Surrogate-model predictions

monoclinic HfO2, N_i-Na_i pair | ML-predicted HSE06 (remark: shallow levels aren't counted) | ε(+2/0) referenced to the valence band edge: 2.26 eV
rutile TiO2, 1NN complex of C on the Ti sublattice with substitutional Si on the O site | ML-estimated HSE06 | binding energy (positive if they attract) (C_Ti(0) + Si_O(+2) → C_Ti–Si_O(+2)): 2.96 eV
cuprite Cu2O, F_O substitution beside an As atom occupying a Cu site | estimated HSE06 | binding energy (positive if they attract) (As_Cu(+1) + F_O(0) → As_Cu–F_O(+1)): 1.6 eV
α-quartz SiO2, C_O-Cr_i complex | ML-predicted HSE06 | binding energy (positive if they attract) (between neutral defects): 3.69 eV